Estimates, from a fitted model

# ML-estimated thermal conductivity [W/(m K)]; ML-estimated enthalpy of formation ΔH_f [eV/atom]; ML-estimated Debye characteristic temperature [K]
Nb2PdS6: 13.0, -0.9, 269
AsH5: 3.50, 0.14, 209
Fe2O5Si: 7.5, -2.2, 602
Mn1.83Mg0.17SiO4: 2.97, -2.6, 549
CaNiSiS4: 1.95, -1.2, 344
AsS6Tl9: 0.416, -0.33, 112
Ba12Ti3AlAs12P: 0.88, -1.2, 211
LiTb(MoO4)2: 2.84, -2.5, 352
Hg0.67Cd0.33Te: 0.97, -0.27, 142
YAl3C3: 12.3, -0.50, 752
CsDySe4: 0.82, -1.3, 181
MgGa3Se4: 7.2, -1.0, 218
TmAl3C3: 9.6, -0.51, 671
Nd0.6In1.4O3: 5.4, -2.5, 401
PrCuTeO: 2.19, -2.0, 234
PrIn3P4: 3.55, -0.65, 287
BaAl3Cl11: 0.68, -2.1, 177
MgGaNdO4: 4.21, -3.1, 530
Cd2Ge [Fm-3m]: 17.6, 0.01, 230
Cu3SiP7 [P2_1/m]: 3.62, -0.22, 431
GaSiS3: 2.85, -0.9, 273
Sb0.6Bi0.4: 11.1, -0.03, 163
Rb0.96Cs0.04I: 1.64, -1.7, 107
Sr1.92Ba0.08Bi2O2S3: 1.01, -1.7, 217